Estimated by a model fitted to DFT

Q: What does surrogate HSE06 hybrid DFT give for a manganese interstitial defect paired with boron at the gallium position in wurtzite GaN (#186)?
A: The E_bind for Fermi energy at the valence band edge (positive if bound) is 1.4 eV.

Q: What does estimated HSE06 hybrid DFT give for a carbon interstitial defect paired with lutetium at the hafnium position in monoclinic HfO₂?
A: The E_bind for Fermi level at the host's own trapped hole's level (positive if bound) is 0.7 eV.

Q: What does estimated HSE06 hybrid DFT give for gallium at the carbon position paired with fluorine at the silicon position in 4H-CSi?
A: The E_bind for (F_Si–Ga_C)′′ from F_Si′ + Ga_C′ (positive if bound) is 2.2 eV.

Q: What does ML-estimated HSE06 hybrid DFT give for a vanadium interstitial defect paired with a chlorine interstitial defect in diamond cubic Si (#227)?
A: The E_bind for (Clᵢ–vanadiumᵢ)•• from Clᵢ• + vanadiumᵢ• (positive if bound) is 0.53 eV.

Q: What does ML-estimated HSE06 hybrid DFT give for a lithium interstitial defect paired with arsenic at the gallium position in β-Ga₂O₃ (#12)?
A: The E_bind for (As_Ga–Liᵢ)••• from As_Ga•• + Liᵢ• (positive if bound) is -0.63 eV.